monoclinic ordered Y₃GeTe₁.₅Se₀.₅ (C2/m)
functional: ML-r2SCAN+rVV10
plasma energy ħω_p: 3.48 eV

monoclinic CaHf₇S₁₂ (C2)
functional: ML-r2SCAN meta-GGA
plasma energy ħω_p: 2.97 eV

monoclinic V₄MoS₈ (Cm)
functional: ML-r2SCAN+rVV10, from the Fermi surface
average unscreened plasma frequency: 0.41 eV

Zr6RuB2 (P-62m)
functional: ML-r2SCAN meta-GGA
plasma energy ħω_p: 3.11 eV